Q: What does ML-r2SCAN+rVV10 give for Fm-3m HfN(100) on Pm-3m RuAl(110), fit 2 (remark: this method failed a lab check)?
A: The interfacial work of separation is 3.39 J/m^2.

Task: estimate the ML-DFT (r2SCAN) result for the (001) surface plane of monoclinic NaHgAlCl$_{6}$ (C2).
Answer: ionization potential (IP) 7.81 eV

Q: What does ML-r2SCAN with HSE06's shift give for amorphous Si90Ge5B5 oxynitride with 44% N (remark: a learned potential made the glass; this method failed a lab check)?
A: The estimated E$_{g}$ (Tauc) is 4.86 eV.

Q: What does ML-DFT (r2SCAN) give for rhombohedral Y$_{4}$Pd$_{2}$CuGa (R$\bar{3}$m)?
A: The compression modulus is 85 GPa.

Q: What does ML-r2SCAN with HSE06's shift give for indium-germanium-arsenic-sulfur glass (21 at.% In, 50 at.% Ge, 15 at.% As and 14 at.% S) (remark: a learned potential made the glass; this method failed a lab check)?
A: The estimated E$_{g}$ (Tauc) is 0.37 eV.

Task: estimate the ML-r2SCAN+U result for monoclinic TaV$_{2}$Ge$_{6}$Ru$_{3}$O$_{18}$ (P2/m).
Answer: shear modulus G 53 GPa

Q: What does ML-DFT (r2SCAN) give for orthorhombic Sn$_{5}$As$_{2}$Te$_{2}$ (Cmce)?
A: The compression modulus is 35.9 GPa.

Task: estimate the ML-DFT (r2SCAN) result for orthorhombic Li$_{2}$Si$_{2}$O$_{5}$ (Pbcn).
Answer: isotopically pure average lattice thermal conductivity at room temperature (r2SCAN, BTE) 8.2 W/m·K

Q: What does ML-HSE06 with spin–orbit coupling give for InAs/In0.1875Al0.8125As0.5Sb0.5 on In0.7Al0.3As(001) (remark: this method failed a lab check)?
A: The barrier height for electrons going from InAs to In$_{0.1875}$Al$_{0.8125}$As$_{0.5}$Sb$_{0.5}$ is 1.21 eV.

Task: estimate the ML-r2SCAN with HSE06's shift result for Hf$_{22.6}$P$_{9.2}$O$_{68.2}$ glass (remark: a learned potential made the glass; this method failed a lab check).
Answer: estimated E$_{g}$ (Tauc) 5.85 eV

Task: estimate the ML-DFT (r2SCAN) result for the (001) surface plane of orthorhombic Dy$_{5}$Co$_{2}$I$_{2}$ (Cmce).
Answer: meta-GGA (r2SCAN) adsorption energy for *H -0.86 eV

Q: What does ML-r2SCAN+rVV10 with HSE06 band edges give for an AlInP$_{2}$(100) [zincblende (110)]/Zn$_{2}$SnO$_{4}$(001) [spinel (100)] stack?
A: The barrier height for holes going from AlInP$_{2}$ to Zn$_{2}$SnO$_{4}$ is 1.93 eV.

Q: What does ML-RPBE give for the (112) surface plane of tetragonal CaSm$_{2}$BeS$_{5}$ (I4/mcm)?
A: The H adsorption energy (RPBE) is 0.63 eV.

Task: estimate the ML-optB86b-vdW result for tetragonal K$_{2}$Al$_{2}$Mo$_{3}$Se$_{7}$ (I$\bar{4}$m2).
Answer: E$_{f}$ -0.79 eV/atom

Task: estimate the ML-DFT (r2SCAN) result for crystalline Ta3HfN4 on amorphous HfSiO4 (remark: a learned potential made the glass).
Answer: work of separation with slabs frozen at the interface geometry 0.71 J/m^2

Task: estimate the ML-DFT (r2SCAN) result for the amorphous SiO$_{2}$/HfO$_{2}$ interface modified by an oxide layer of 75 at.% Pm and 25 at.% La on a cation basis (remark: a learned potential made the glass; this method failed a lab check; the HfO2 is largely crystalline).
Answer: V$_{th}$ shift -0.580 V

Q: What does ML-HSE06 with spin–orbit coupling give for the In$_{0.1875}$Al$_{0.125}$Ga$_{0.6875}$As–AlAs$_{1-x}$P$_{x}$ (x = 0.1875) heterointerface grown on Ge(110) (remark: this method failed a lab check)?
A: The barrier height for holes going from In$_{0.1875}$Al$_{0.125}$Ga$_{0.6875}$As to AlAs$_{0.8125}$P$_{0.1875}$ is 0.68 eV.

Q: What does ML-r2SCAN+rVV10 with HSE06 band edges give for HfSiS(001) on Ag$_{2}$SeO$_{4}$(011) (remark: this method failed a lab check)?
A: The φ$_{Bn}$ is 0.19 eV.

Q: What does ML-r2SCAN+rVV10 give for a film of CaTiO$_{3}$(100) on HoAlN$_{2}$(110) [Pmc2$_{1}$] [wurtzite (10-10)] (remark: this method failed a lab check)?
A: The interfacial work of separation is 1.70 J/m^2.

Task: estimate the ML-DFT (r2SCAN) result for AlNb on top of amorphous HfO$_{2}$ (remark: a learned potential made the glass).
Answer: work of separation with slabs frozen at the interface geometry 2.15 J/m^2

Q: What does ML-r2SCAN and HSE06 give for MgFe2S3 (Pnma)?
A: The clamped-ion dielectric permittivity ε(∞) is 5.95.

Q: What does ML-DFT (r2SCAN) give for NiAs2 on AlN(000-1)?
A: The interfacial energy per unit area (γ$_{int}$) is 2.20 J/m^2.

Task: estimate the ML-DFT (r2SCAN) result for an isolated Sn impurity in body-centered cubic Pd.
Answer: E$_{sol}$ relative to the pure solute element -2.01 eV

Task: estimate the ML-DFT (r2SCAN) result for orthorhombic BaTiSeS$_{2}$ (C222$_{1}$).
Answer: estimated electronic band gap 0.06 eV

Q: What does ML-DFT (r2SCAN) give for rhombohedral Zn$_{2}$Bi$_{3}$Te$_{6}$As$_{3}$S$_{5}$ (R3m) (remark: without LO-TO splitting)?
A: The highest optical phonon frequency at Γ is 288 cm^-1.

Q: What does ML-r2SCAN+U, with HSE06's ε∞ give for monoclinic FeNbO$_{4}$ (P2$_{1}$/c)?
A: The static dielectric constant κ is 96.

Task: estimate the ML-r2SCAN with HSE06 band edges result for C$_{\mathrm{O}}$ in orthorhombic SrNb$_{2}$O$_{4}$ (Pbcm) (remark: further charges may be stable).
Answer: (1-/0) CTL above the VBM 0.34 eV

Task: estimate the ML-r2SCAN+rVV10 result for cubic ZnP$_{12}$H$_{14}$Se$_{2}$S$_{2}$ (P2$_{1}$3).
Answer: m$_{h}$* 7.5 m_0

Q: What does ML-DFT (r2SCAN) give for the (100) surface plane of tetragonal Nb$_{4}$CN$_{2}$ (I4/mmm)?
A: The meta-GGA (r2SCAN) adsorption energy for *H is -0.72 eV.

Q: What does ML-DFT (r2SCAN) give for the ScSe/c-BN(110) interface?
A: The interfacial energy per unit area (γ$_{int}$) is 2.59 J/m^2.

Task: estimate the ML-r2SCAN+rVV10 result for Mg3S2Se (C2/c).
Answer: isotopically pure average lattice thermal conductivity at room temperature (r2SCAN, BTE) 5.3 W/m·K

Task: estimate the ML-r2SCAN+rVV10 result for the interface between AgMg(110) and brookite-structured TiO$_{2}$(110) (remark: this method failed a lab check).
Answer: interfacial work of separation 1.33 J/m^2